Approximate values: calculated results with some random noise added.

If approximate r2SCAN+rVV10 is used for BaSnO₃ (100) on BaZrO₃ (100), the resulting work of separation W_sep is about 3.2 J/m².
At the approximate DFT-r2SCAN level, the upper bound on the migration barrier in the (0 1 0) plane for Zr migration by the interstitial mechanism in HfO2 (P21/c, monoclinic, charge +4) is about 2.7 eV.
Approximate DFT-HSE06 puts the segregation energy relative to bulk germanium for interstitial chlorine at the interface of germanium grown on (110)-oriented silicon (1.59×10¹⁴ per cm²) (remark: another sort of site lies lower) at 0.01 eV.
As for B diffusing interstitially in 4H-silicon carbide (3+ charge state), the migration energy for two-dimensional diffusion in the (0 0 1) plane with approximate DFT-r2SCAN comes out at 1.60 eV.
Method: approximate DFT-r2SCAN; property: E_bind ((Vac_Si-Hᵢ)′′′ formed from Vac_Si′′′′ + Hᵢ•, energy cost of separating the pair); structure: the vacancy-H pair (Vac_Si–Hᵢ) in zircon (ZrSiO₄) (remark: v_Si can rearrange into a lower defect); value: about 3.88 eV.
